compound	space group	system	theory	remark	result
Se46Te35Ga19 glass	-	-	ML-r2SCAN with HSE06's shift	a learned potential made the glass; this method failed a lab check	predicted optical band gap (Tauc) 0.80 eV
HfO2-SiO2-Nb2O5 glass (21.6 mol% SiO2 and 8.1 mol% Nb2O5, balance HfO2)	-	-	ML-r2SCAN with HSE06's shift	a learned potential made the glass; this method failed a lab check	predicted optical band gap (Tauc) 4.52 eV
hexagonal SrCa3Y2CuPt(20-21) surface	P-6m2	-	an ML model of the study of adsorption in HSE06+D4 (starting from r2SCAN's structures)	-	ΔE_H* (HSE06+D4) -1.02 eV
trigonal Y4ZnGa3Ir4	P3m1	-	ML-DFT-r2SCAN	-	bulk elastic modulus 123 GPa
Si0.68Sc0.2Al0.12O1.18N0.44 glass	-	-	ML-DFT-r2SCAN	a learned potential made the glass	predicted band gap including tail states 3.26 eV
Hf0.55Al0.45O1.29N0.32 glass	-	-	ML-r2SCAN+rVV10	a learned potential made the glass	E 163 GPa
monoclinic Mg4Al2Te7	Cc	Li incorporated on the Mg sublattice	ML-DFT-HSE06	further charges may be stable	acceptor ionization energy (−1/0) 0.48 eV
a-La0.9Lu0.1O1.5 on silicon	-	-	ML-r2SCAN with hybrid band edges	a learned potential made the glass; this method failed a lab check	conduction-edge offset (insulator relative to the semiconductor) 1.78 eV
LaMgIn3Ni4Bi9	P21/m	-	ML-DFT-HSE06	-	predicted bandgap energy 0.00 eV
triclinic BaSr3Np12C16(010) surface	P-1	-	ML-r2SCAN+rVV10	-	E_vac − EF 2.53 eV
Ca3Ga3N5	C2/c	neutral N vacancy, N-rich	ML-DFT-r2SCAN	-	defect formation enthalpy ΔHf 2.55 eV
amorphous SiO2/HfO2 interface modified by an oxide layer of 75 at.% V and 25 at.% W on a cation basis	-	-	ML-DFT-r2SCAN	a learned potential made the glass; this method failed a lab check; the HfO2 is largely crystalline	ΔVT -0.221 V
amorphous SiO2/HfO2 interface modified by an oxide layer of 75 at.% B and 25 at.% Mo on a cation basis	-	-	ML-DFT-r2SCAN	a learned potential made the glass; this method failed a lab check; the HfO2 is largely crystalline	ΔVT -0.197 V
orthorhombic Cu2TiO5	Pnnm	Ti vacancy diffusion, ion charge: 2, path: the easiest	ML-HSE06 on a learned potential's paths	-	migration barrier Em 1.86 eV
In0.8125Al0.0625Ga0.125As/InP0.8125Sb0.1875 on InAs(110)	-	-	ML-HSE06 with spin–orbit coupling	this method failed a lab check	valence band step from the second layer to the first layer 0.03 eV
Cr	Im-3m	dilute Ga solute	ML-DFT-r2SCAN	-	enthalpy of dissolution of the solute from its elemental form -0.15 eV
Cu2As on β-Ga2O3(010)	-	-	ML-DFT-r2SCAN	-	γ_int 1.43 J/m2
Si0.9B0.1O0.23N1.14 glass	-	-	ML-r2SCAN+rVV10	a learned potential made the glass	E 228 GPa
Pt host with Ca solute at T = 800 K	-	-	ML-DFT-r2SCAN	-	grain-boundary segregation free energy ΔG_seg -0.76 eV
hexagonal Eu2Ti22Ge3	P6/mmm	-	ML-r2SCAN, quasi-harmonic to first order	-	mean linear thermal expansion coefficient at 300 K from r2SCAN 8.9 ppm/°C
barium(110)/valentinite-structured antimony trioxide (100) interface	-	-	ML-r2SCAN+rVV10	this method failed a lab check	ideal work of separation (W_sep) 0.84 J/m2
Ta3Sb/AlGaN2(0001)	-	-	ML-DFT-r2SCAN	-	γ_int 0.57 J/m2
Pd2Te7	R-3	-	ML-DFT-r2SCAN	-	average linear thermal expansion coefficient at 300 K 14.8 ppm/°C
Te58Sb31In11 glass	-	-	ML-r2SCAN+rVV10	a learned potential made the glass	E 22.0 GPa
monoclinic YScTe2Se2(100) surface	C2/c	from the bulk band edges	ML-DFT-HSE06	-	VBM depth below vacuum 5.55 eV
Si0.2B0.31C0.49 glass (density 2.051 g/cm³)	-	-	ML-r2SCAN+rVV10	a learned potential made the glass	formation energy per atom 0.38 eV atom⁻¹
tetragonal Re3Cu4Sn4	I-42m	-	ML-DFT-r2SCAN	-	plasma frequency 2.46 eV
Cu3Bi–a-ZrO2 interface	-	-	ML-DFT-r2SCAN	a learned potential made the glass; this method failed a lab check	Φm,eff 4.24 eV
Fm-3m ScN(100) on F-43m CuI(110)	-	-	ML-r2SCAN+rVV10	this method failed a lab check	separation work 0.52 J/m2
Ga42As33In25 glass	-	-	ML-r2SCAN with HSE06's shift	a learned potential made the glass; this method failed a lab check	predicted optical band gap (Tauc) 0.68 eV
orthorhombic RbBa23Zr3TaO32	Fmm2	-	ML-r2SCAN0	without LO-TO splitting	top zone-centre optical mode 643 1/cm
tetragonal MnNi5Ge	P4/mmm	-	ML-DFT-r2SCAN	-	plasma frequency 4.64 eV